Surrogate-model predictions

Task: estimate the estimated HSE06 result for the Ga_Hf-Zr_Hf complex in HfSiO4 (space group I41/amd) (remark: shallow levels aren't counted).
Answer: thermodynamic +1/0 level above the valence band 0.32 eV

Task: estimate the estimated HSE06 result for the Pd-on-C substitution adjacent to one P atom in place of a host C atom in C (space group Fd-3m) (remark: shallow levels aren't counted).
Answer: transition level above valence band (+2/+1) 0.01 eV

Q: What does surrogate HSE06 give for substitutional Al on the Ge site and an extra N atom between lattice sites on neighbouring sites in Ge-I (remark: shallow levels aren't counted)?
A: The transition level above valence band (0/-1) is 0.72 eV.

Q: What does estimated HSE06 give for Ni on Si's site next to interstitial Mn in silicon (remark: shallow levels aren't counted)?
A: The +2/+1 charge-state transition energy above the VBM is 0.02 eV.

Task: estimate the ML-predicted HSE06 result for Cu on Ga's site next to Y on Ga's site in zinc-blende GaAs (remark: shallow levels aren't counted).
Answer: 0/-1 ionization level above the VBM 0.22 eV

Task: estimate the estimated HSE06 result for a Ge dopant on a Sn site neighboring a vanadium interstitial in α-tin monoxide (remark: shallow levels aren't counted).
Answer: (+1/+2) thermodynamic transition level above the valence band edge 0.54 eV

Q: What does ML-estimated HSE06 give for a Fe_Zr substitution paired with a Fe_Zr substitution in monoclinic ZrO2 (space group P21/c) (remark: shallow levels aren't counted)?
A: The thermodynamic charge transition level (0/-1) from the valence band is 1.34 eV.

Q: What does ML-HSE06 give for the Fe_Ga-Na_Ga complex in wurtzite GaN (remark: shallow levels aren't counted)?
A: The E(-1/-2) − E_VBM is 1.32 eV.